Machine-learning estimates, not calculations

## P4/mmm TiAl(001) on P63/mmc MoS2(0001)
ML-estimated r2SCAN+rVV10 results
remark: this method failed a lab check: work of separation
work per unit area to separate the interface into two free surfaces: 2.6 J/m^2

## I4/mcm Mo2B(101) on P-6m2 WN(10-10)
ML-estimated r2SCAN+rVV10 results
work per unit area to separate the interface into two free surfaces: 3.3 J/m^2

## hexagonal VP(10-10) on fluorite-type DyH₂(111)
ML-estimated r2SCAN+rVV10 results
work per unit area to separate the interface into two free surfaces: 1.9 J/m^2

## cubic V₃Sb(110) on B20 PdGa(110)
ML-estimated r2SCAN+rVV10 results
work per unit area to separate the interface into two free surfaces: 4.9 J/m^2

## hexagonal NbN(10-12) on hexagonal CuAlO₂(10-10)
ML-estimated r2SCAN+rVV10 results
remark: this method failed a lab check: work of separation
work per unit area to separate the interface into two free surfaces: 2.3 J/m^2

## rock-salt InTe(111) on WC-type ZrTe(10-10)
ML-estimated r2SCAN+rVV10 results
work per unit area to separate the interface into two free surfaces: 0.6 J/m^2

## pyrochlore Bi₂Ru₂O₇(111) on rhombohedral MgPSe₃(0001)
ML-estimated r2SCAN+rVV10 results
remark: this method failed a lab check: work of separation
work per unit area to separate the interface into two free surfaces: 0.6 J/m^2

## I4/mmm In(110) on I4/mcm Co2B(101)
ML-estimated r2SCAN+rVV10 results
work per unit area to separate the interface into two free surfaces: 2.6 J/m^2

## P63/mmc Cr2AlC(0001) on P21/m ZrTe3(001)
ML-estimated r2SCAN+rVV10 results
work per unit area to separate the interface into two free surfaces: 1.9 J/m^2

## trigonal SrZn₂As₂(0001) on hexagonal LaSeF(0001)
ML-estimated r2SCAN+rVV10 results
work per unit area to separate the interface into two free surfaces: 0.8 J/m^2

## F-43m BP(111)B on P63/mmc InGaO3(0001)
ML-estimated r2SCAN+rVV10 results
work per unit area to separate the interface into two free surfaces: 2.8 J/m^2

## Pm-3m SrTl(110) on Pnma GeSe(100)
ML-estimated r2SCAN+rVV10 results
remark: this method failed a lab check: work of separation
work per unit area to separate the interface into two free surfaces: 0.8 J/m^2

## tetragonal ZrAl₃(001) on chalcopyrite CaGeN₂(001)
ML-estimated r2SCAN+rVV10 results
remark: this method failed a lab check: work of separation
work per unit area to separate the interface into two free surfaces: 2.6 J/m^2

## orthorhombic CaTi₂O₄(010) on tetragonal Ni₃P(101)
ML-estimated r2SCAN+rVV10 results
work per unit area to separate the interface into two free surfaces: 2.3 J/m^2

## P-31c Ti6O(0001) on Pm-3m ScAl3(111)
ML-estimated r2SCAN+rVV10 results
work per unit area to separate the interface into two free surfaces: 3.9 J/m^2

## Fd-3m Ge(110) on I-42d CuAlSe2(101)
ML-estimated r2SCAN+rVV10 results
work per unit area to separate the interface into two free surfaces: 1 J/m^2

## orthorhombic Nb₅B₆(010) on α-MoGe₂(001)
ML-estimated r2SCAN+rVV10 results
work per unit area to separate the interface into two free surfaces: 4.4 J/m^2

## TiSi-terminated Ti₅Si₃(0001) (Mn5Si3 structure)–Rh(111) interface
ML-estimated r2SCAN+rVV10 results
remark: this method has passed no lab check, and failed one on pairs that react
reversible work per unit area to separate the interface into two free surfaces: 5.4 J/m^2

## β-MoTe₂(001) on hexagonal KSnAs(10-10)
ML-estimated r2SCAN+rVV10 results
remark: this method failed a lab check: work of separation
work per unit area to separate the interface into two free surfaces: 0.4 J/m^2

## orthorhombic Rh₂O₃(001) on sillenite Bi₁₂SiO₂₀(110)
ML-estimated r2SCAN+rVV10 results
work per unit area to separate the interface into two free surfaces: 1.2 J/m^2

## Pnma AlO2H(100) on I4/mmm Sr2ZnN2(001)
ML-estimated r2SCAN+rVV10 results
work per unit area to separate the interface into two free surfaces: 0.9 J/m^2

## hexagonal MoN(10-10) on bcc Na(110)
ML-estimated r2SCAN+rVV10 results
work per unit area to separate the interface into two free surfaces: 1.3 J/m^2

## cubic Laves phase HfMo₂(110) on triclinic HfZrO₄(001) [baddeleyite (001)]
ML-estimated r2SCAN+rVV10 results
remark: this method failed a lab check: work of separation
work per unit area to separate the interface into two free surfaces: 2.7 J/m^2

## bcc Nb(100) on hexagonal NiSb(0001)
ML-estimated r2SCAN+rVV10 results
work per unit area to separate the interface into two free surfaces: 4.2 J/m^2

## half-Heusler TaRuSb(100) on tetragonal AgAlSe₂(101)
ML-estimated r2SCAN+rVV10 results
work per unit area to separate the interface into two free surfaces: 1.6 J/m^2

## tetragonal Ta₃B₂(100) on tetragonal LaCuOS(001)
ML-estimated r2SCAN+rVV10 results
remark: this method failed a lab check: work of separation
work per unit area to separate the interface into two free surfaces: 3.4 J/m^2

## cubic Ti₂C(110) on tetragonal Sn(110)
ML-estimated r2SCAN+rVV10 results
work per unit area to separate the interface into two free surfaces: 3.7 J/m^2

## NiGe(111) (MnP structure)–CuPd(110) interface
ML-estimated r2SCAN+rVV10 results
remark: this method has passed no lab check, and failed one on pairs that react
reversible work per unit area to separate the interface into two free surfaces: 3.3 J/m^2

## tetragonal TaP(001) on cubic KBr(100)
ML-estimated r2SCAN+rVV10 results
remark: this method failed a lab check: work of separation
work per unit area to separate the interface into two free surfaces: 0.7 J/m^2

## face-centered cubic Ni(111) on fcc Pt(100)
ML-estimated r2SCAN+rVV10 results
work per unit area to separate the interface into two free surfaces: 4.4 J/m^2

## rhombohedral RbTmS₂(0001) on hexagonal CaAgP(10-10)
ML-estimated r2SCAN+rVV10 results
work per unit area to separate the interface into two free surfaces: 1.1 J/m^2

## L12 Ni₃Si(111) on hexagonal Zr(0001)
ML-estimated r2SCAN+rVV10 results
work per unit area to separate the interface into two free surfaces: 4.5 J/m^2